Compound	Space group	Case	Theory	Remark	Result
magnesium tin nitride	Pbcm	at 300 kelvin	ML-r²SCAN+rVV10	-	lattice contribution to thermal conductivity in the isotopically pure limit 40 W m⁻¹ K⁻¹
BaNb$_4$O$_{11}$	P6$_3$22	-	ML-r²SCAN	-	electron effective mass 2.8 m_0
TiC (100)/1L Bi$_2$Se$_3$ contact	-	-	ML-r²SCAN+rVV10	-	unrelaxed work of separation W$_{sep}$ 0.43 J/m2
non-crystalline (SiO$_2$)$_{0.919}$(Al$_2$O$_3$)$_{0.059}$(Ta$_2$O$_5$)$_{0.022}$	-	-	ML-r²SCAN	a learned potential made the glass	formation energy E$_f$ -2.93 eV/atom
CaBeNbNi$_{12}$Ge$_4$	R$\bar{3}$m	-	ML-r²SCAN	-	unscreened plasma frequency 2.66 eV
non-crystalline Ga$_{16}$Ge$_8$Si$_6$As$_{70}$	-	-	an ML model of a learned potential	-	ρ 4.57 g/cm3
Ir in Pt at 600 K	-	-	ML-r²SCAN	-	grain boundary segregation free energy 0.05 eV
a-SiO₂–HfO₂–ZrO₂ (60 mol% SiO₂, 26 mol% HfO₂, 14 mol% ZrO₂)	-	-	ML-r²SCAN+rVV10	a learned potential made the glass	ρ 4.29 g/cm3